## AlMg$_6$Pd (I4/mmm, No. 139)
ML-r2SCAN meta-GGA results
imaginary part of the interband dielectric function at 1.5 eV: 36

## BaCaPt$_2$ (F-43m, No. 216)
ML-r2SCAN meta-GGA results
imaginary part of the interband dielectric function at 1.5 eV: 18

## Al$_3$Nb$_3$PPt$_2$ (C2/m, No. 12)
ML-r2SCAN meta-GGA results
imaginary part of the interband dielectric function at 1.5 eV: 28

## GeMo$_2$Rh$_5$ (I4/mmm, No. 139)
ML-r2SCAN meta-GGA results
imaginary part of the interband dielectric function at 1.5 eV: 50

## CuGa$_2$Ni$_9$ (P4/mmm, No. 123)
ML-r2SCAN meta-GGA results
imaginary part of the interband dielectric function at 1.5 eV: 31

## Be6GeSb3W2 (Imm2)
ML-r2SCAN meta-GGA results
imaginary part of the interband dielectric function at 1.5 eV: 13

## GaPdPtY (F-43m, No. 216)
ML-r2SCAN meta-GGA results
imaginary part of the interband dielectric function at 1.5 eV: 12

## BaFe$_2$LaRh$_6$Si$_2$ (C2/m, No. 12)
ML-r2SCAN meta-GGA results
imaginary part of the interband dielectric function at 1.5 eV: 28

## YMo2 (I41/amd)
ML-r2SCAN meta-GGA results
imaginary part of the interband dielectric function at 1.5 eV: 34

## Ge$_2$Pt$_3$Sr (C2/m, No. 12)
ML-r2SCAN meta-GGA results
imaginary part of the interband dielectric function at 1.5 eV: 23

## Al$_{16}$Au$_6$Ba$_2$Pd$_2$Te (Cm, No. 8)
ML-r2SCAN meta-GGA results
imaginary part of the interband dielectric function at 1.5 eV: 20

## CdPPd$_5$ (P4/mmm, No. 123)
ML-r2SCAN meta-GGA results
imaginary part of the interband dielectric function at 1.5 eV: 30

## LaRuIn2 (Cmcm)
ML-r2SCAN meta-GGA results
imaginary part of the interband dielectric function at 1.5 eV: 20

## Fe$_2$InLaSi (P4/nmm, No. 129)
ML-r2SCAN meta-GGA results
imaginary part of the interband dielectric function at 1.5 eV: 22

## BaPt$_2$Sn$_5$ (Immm, No. 71)
ML-r2SCAN meta-GGA results
imaginary part of the interband dielectric function at 1.5 eV: 33

## Y3CuSb5Pt (P3m1)
ML-r2SCAN meta-GGA results
imaginary part of the interband dielectric function at 1.5 eV: 16

## Ga$_2$Ni$_4$TiZr (P-6m2, No. 187)
ML-r2SCAN meta-GGA results
imaginary part of the interband dielectric function at 1.5 eV: 17

## AgInZr$_4$ (Cmmm, No. 65)
ML-r2SCAN meta-GGA results
imaginary part of the interband dielectric function at 1.5 eV: 27

## Ag$_4$NiPa (P2/m, No. 10)
ML-r2SCAN meta-GGA results
imaginary part of the interband dielectric function at 1.5 eV: 25

## Al$_3$Ge$_2$Mg$_4$N$_6$Sn (P422, No. 89)
ML-r2SCAN meta-GGA results
imaginary part of the interband dielectric function at 1.5 eV: 3.6

## AcCdGa3 (I-4m2)
ML-r2SCAN meta-GGA results
imaginary part of the interband dielectric function at 1.5 eV: 30

## NiRu$_2$Si (P4/mmm, No. 123)
ML-r2SCAN meta-GGA results
imaginary part of the interband dielectric function at 1.5 eV: 31

## Pd4NbSn (C2/m)
ML-r2SCAN meta-GGA results
imaginary part of the interband dielectric function at 1.5 eV: 24

## Al$_8$YZr$_3$ (P3m1, No. 156)
ML-r2SCAN meta-GGA results
imaginary part of the interband dielectric function at 1.5 eV: 29

## Cu$_2$PdSiSr (Imm2, No. 44)
ML-r2SCAN meta-GGA results
imaginary part of the interband dielectric function at 1.5 eV: 19

## MgCr2Co6Se4S8 (I4/mmm)
ML-r2SCAN meta-GGA results
imaginary part of the interband dielectric function at 1.5 eV: 13

## GaRhPdZn (F-43m)
ML-r2SCAN meta-GGA results
imaginary part of the interband dielectric function at 1.5 eV: 14

## Cu$_2$LaPt (Cmcm, No. 63)
ML-r2SCAN meta-GGA results
imaginary part of the interband dielectric function at 1.5 eV: 22

## Ba$_5$BiSi$_5$ (P-6m2, No. 187)
ML-r2SCAN meta-GGA results
imaginary part of the interband dielectric function at 1.5 eV: 12

## Ge$_4$Rh$_4$Y$_3$ (Immm, No. 71)
ML-r2SCAN meta-GGA results
imaginary part of the interband dielectric function at 1.5 eV: 22

## Ir$_8$LaMg$_2$Sc$_7$Th$_2$ (R-3m, No. 166)
ML-r2SCAN meta-GGA results
imaginary part of the interband dielectric function at 1.5 eV: 27

## La4RhFe3 (Pmm2)
ML-r2SCAN meta-GGA results
imaginary part of the interband dielectric function at 1.5 eV: 29